crystal & space group & system & functional & remark & result \\
\hline
GaAs0.75P0.1875Sb0.0625/Si0.15625Ge0.84375 on In0.3125Ga0.6875P(110) & - & - & ML-HSE06 with spin–orbit coupling & this method failed a lab check & conduction band offset of the second layer with respect to the first layer -0.19 eV \\
MgMn$_3$O$_7$ & R$\bar{3}$ & - & ML-r2SCAN+U+rVV10 & - & conduction-band effective mass 2.17 mₑ \\
KGaSb4 & Pnma & - & ML-r2SCAN+rVV10 & - & conduction-band effective mass 0.215 mₑ \\
Rb$_2$KCa$_2$W$_2$O$_8$(AsO$_4$) & P$\bar{1}$ & - & ML-DFT-r2SCAN & without LO-TO splitting & highest optical phonon frequency at Γ 965 cm^-1 \\
Mg$_2$CrWO$_6$ & P2$_1$/c & temp. 300 K & ML-r2SCAN+U & - & isotopically pure lattice thermal conductivity 6.1 W/m·K \\
HgMnTe$_2$ & P$\bar{4}$m2 & - & ML-r2SCAN+rVV10 and PBEsol+U & - & ε$_s$ 16.1 \\
Ba$_2$La$_6$Pd$_8$Sn$_{15}$Sb & Pmm2 & - & ML-DFT-r2SCAN & - & formation energy from the elements -0.82 eV per atom \\
monolayer GeS on Ru(0001) & - & - & ML-r2SCAN+rVV10 with HSE06 band edges & this method failed a lab check & Schottky barrier Φ$_n$ 0.87 eV \\